# Machine-learning estimates for real and hypothetical materials (not first-principles results)

We ran ML-r2SCAN+rVV10 on the (10-10) Er1 Pt2 surface [No. 194] and found that its surface formation energy is 1.82 J/m^2.
When ScH2 on AlGaN2(0001) is calculated with ML-r2SCAN with HSE06 band edges (remark: this method failed a lab check), the Φ_Bn is 1.08 eV.
We ran ML-r2SCAN meta-GGA on Ge1 N4 Zn2 Zr1 [No. 31] and found that its bulk modulus B is 168 GPa.
We ran ML-HSE06 hybrid DFT on Mg3TlIn5As12 [P21212] and found that its predicted E_gap is 0.83 eV.
When O6 Ta1 Ti1 V1 [No. 2] is calculated with ML-r2SCAN meta-GGA, the predicted E_gap is 0.63 eV.
When Ca on GaAs(110) is calculated with ML-r2SCAN meta-GGA, the specific interfacial energy is -3.12 J/m^2.
We ran ML-r2SCAN with hybrid band edges on amorphous Ti0.6Lu0.4O1.1P0.47 on GaN (remark: a learned potential made the glass; this method failed a lab check) and found that its conduction band offset (insulator relative to the semiconductor) is 0.66 eV.
When the (3 1 -2) Bi2 O8 Pu1 Y1 surface [No. 12] (from the bulk band edges) is calculated with ML-r2SCAN+U, the ionization potential (IP) is 6.30 eV.